1. two-layer CaThI6 slab: ML-r²SCAN+rVV10 (remark: this method failed a lab check) work of separation 0.232 J/m²
2. monoclinic SrBiO3(10-1)/cubic GaAs(110): ML-r²SCAN+rVV10 with HSE06 band edges valence offset (film less substrate) -0.72 eV